Machine-learning estimates:

In0.3125Ga0.6875P0.1875Sb0.8125/AlAsSb (75% Sb) heterojunction grown on GaSb(001)
functional: ML-HSE06+SOC
remark: this method failed a lab check
electron barrier from the first layer into the second: 0.52 eV